We used a machine-learned model to estimate what the named method would give for every value below; these are not calculations or measurements. Some random noise has been added.

Entry for Sb substituting for Si at the interface of Cr on Si(001) (remark: an idealized interface): surrogate r2SCAN segregation energy (negative when the best interface site is more stable than a site inside the semiconductor) = -0.3 eV.
Within the surrogate r2SCAN+rVV10 approximation, the work of adhesion (energy per area to part the interface into relaxed surfaces, leaving the impurity where the energy is lower) for Cu(111) deposited over F at 11.0 atoms per nm² on Ta-ended ε-Fe2N-type Ta2N(0001) (remark: this method has passed no lab check, and failed one on pairs that react) takes the value 0.59 J/m2.
For a system consisting of a defect pair in AlN with an interstitial Ni atom next to H on the N sublattice, the surrogate HSE06 neutral binding energy (referenced to the two isolated neutral defects, positive if pairing is favoured) is about 4.8 eV.
Next is the interface between Al3Sc(111) and B-ended HfB2(0001) (aluminium diboride structure) containing O at a coverage of 1/3 ML (remark: not checked against measurements), where surrogate r2SCAN puts the separation energy per unit area (after relaxation, impurity kept on the side that minimizes the energy) at about 2.04 J/m2.
At the surrogate r2SCAN level, the segregation energy (best interface site versus semiconductor bulk, negative values favour pile-up) for substitutional Se at the interface of Ge(110) with an overlayer of Tl (remark: an idealized interface) is -2.5 eV.
If you need the pair binding energy (neutral charge states, negative if unbound) for CdTe with N at an interstitial site sitting right next to an extra Al atom between lattice sites, surrogate HSE06 gives about 3.25 eV.
When Zn on Si(001) with N on a host lattice site at the interface (remark: an idealized interface) is treated with surrogate r2SCAN, the solute segregation energy (energy with the dopant at its preferred interface site less that with it in the semiconductor) is about -2.6 eV.
